Neural-network predictions for real and hypothetical materials (not calculations).

Task: estimate the ML-r2SCAN+rVV10 result for GeSeO [Pmm2] (at 300 kelvin).
Answer: heat-capacity-weighted phonon–phonon linewidth in per cent of frequency 1.75

Q: What does ML-DFT-r2SCAN give for RhMoCoTi [P4mm]?
A: The bandwidth of hyperbolic dispersion is 0.000 eV.

Q: What does ML-r2SCAN+rVV10 give for Ag₆SbP₃Se₂ [C2/m]?
A: The solar energy absorption of an opaque layer is 56.5 %.

Task: estimate the ML-DFT-r2SCAN result for FeTiZrHf [F-43m].
Answer: width of the magnon spectrum 310 meV